Approximate values: calculated results with some random noise added.

The approximate DFT (r2SCAN) result for the (1 0 0) in-plane migration barrier (upper bound) of C migration by the vacancy mechanism in HfO2 (Pca21, polar orthorhombic, on O's site, paired with a vacancy of O, charge -2) is about 2.65 eV.
The metastable charge-state transition level (3-/4-) referenced to the VBM that approximate DFT (r2SCAN) assigns to a N interstitial neighboring a Ge atom occupying an Al lattice site in 2H-AlN (remark: the host may rearrange around Ge_Al–N_i(-4); Ge_Al–N_i(-4) may not be converged) is 4.06 eV.
The approximate r2SCAN with HSE06 band edges result for the n-SBH of Ti2In5 on InP(001) (remark: this method failed its lab check) is about 0.3 eV.
According to approximate DFT (r2SCAN), the charge-state transition level (1-/3-) referenced to the VBM for a Sr atom occupying a Zr lattice site neighboring a La atom occupying a Zr lattice site in monoclinic ZrO2 (remark: the host may rearrange around La_Zr–Sr_Zr(-1)) equals 1.5 eV.
The approximate r2SCAN+rVV10 with HSE06 band edges result for the p-SBH of 1L-HfS2 in contact with Sn(101) (remark: this method failed a lab check: a barrier's change between two contacts, against spectra) is 2.0 eV.
